Task: estimate the ML-r2SCAN meta-GGA result for a (001)-oriented SnAgGa₃SeO₈F₂ surface (space group P1̄, No. 2) (from the bulk band edges).
Answer: ionization potential (IP) 6.59 eV

Task: estimate the ML-HSE06 hybrid DFT result for the (110) face of Ba₂BeAs₂ (barium beryllium arsenide) (space group Ibam, No. 72) (from the bulk band edges).
Answer: ionization potential (IP) 2.18 eV

Task: estimate the ML model of a learned potential result for amorphous Ta₀.₄₈La₀.₄₅Si₀.₀₇O₂.₀₁₅.
Answer: dens. 6.09 g cm⁻³

Q: What does ML-r2SCAN+rVV10 give for the HfTe₂/ML BiOI junction?
A: The work of adhesion W_adh for rigid separation is 0.21 J/m².

Q: What does ML-RPBE give for the (111) face of Ti₃Se₄ (titanium selenide) (space group Fd3̄m, No. 227)?
A: The oxygen adsorption energy calculated with the RPBE functional is -1.95 eV.

Task: estimate the ML-HSE06 with spin–orbit coupling result for the Ga₀.₀₆₂₅In₀.₉₃₇₅P/Al₀.₃₇₅Ga₀.₆₂₅As₀.₈₁₂₅P₀.₁₈₇₅ heterojunction on GaAs₀.₆₂₅Sb₀.₃₇₅(110) (remark: this method failed a lab check).
Answer: valence-band offset (In₀.₉₃₇₅Ga₀.₀₆₂₅P minus Al₀.₃₇₅Ga₀.₆₂₅As₀.₈₁₂₅P₀.₁₈₇₅) -0.27 eV

Task: estimate the ML-HSE06 with spin–orbit coupling result for In0.5625Ga0.4375P/In0.625Al0.375P on GaAs(001) (remark: this method failed a lab check).
Answer: conduction-band offset (In₀.₆₂₅Al₀.₃₇₅P minus In₀.₅₆₂₅Ga₀.₄₃₇₅P) 0.19 eV

Task: estimate the ML-r2SCAN meta-GGA result for RbCuMnS₂ (rubidium copper manganese sulfide) (space group I4̄m2, No. 119).
Answer: average electron effective mass 0.89 m₀

Q: What does ML-r2SCAN+U give for the (100) surface of Ca2Ge3O8 (space group C2/m) (from the bulk band edges)?
A: The ionization potential (IP) is 3.52 eV.

Task: estimate the ML-r2SCAN meta-GGA result for Fe₆Al₂SO₃ (space group P6₃mc, No. 186).
Answer: intrinsic resistivity at 300 K 106 μΩ-cm

Task: estimate the ML-r2SCAN meta-GGA result for intermetallic CrNiRu₂ (space group P4/mmm, No. 123).
Answer: estimated Eg 0.00 eV

Task: estimate the ML-HSE06 hybrid DFT result for a niobium-on-hafnium substitution in SnHfSi₂O₇ (space group C2, No. 5) (remark: further charges may be stable).
Answer: (1+/0) defect level above the top of the valence band 1.86 eV

Task: estimate the ML-r2SCAN+rVV10 result for Na₁₆Hg₃Te₈ (sodium mercury telluride) (space group P4/mmm, No. 123).
Answer: average electron effective mass 0.45 m₀

Task: estimate the ML-r2SCAN meta-GGA result for CaCu₄P₁₀ (calcium copper phosphide) (space group R3m, No. 160).
Answer: mh 0.57 m₀

Task: estimate the ML-r2SCAN meta-GGA result for Ca₂Rh₄MgSb₃ (calcium rhodium magnesium antimonide) (space group P4̄m2, No. 115).
Answer: unscreened plasma frequency 3.45 eV

Task: estimate the ML-r2SCAN+rVV10 result for TaC(001) (rock salt type) covered by Ag(001) (remark: this method failed a lab check).
Answer: work of separation (WoS) 1.67 J/m²